compound & theory & contact potential difference (CPD) [eV] \\
\hline
I4/mmm In(101) on Fd-3m Bi2Ir2O7(110), fit 2 & ML-r2SCAN+rVV10 & -0.80 \\
fcc Au(111) with a monoclinic CoGe(001) overlayer & ML-r2SCAN+rVV10 & -1.01 \\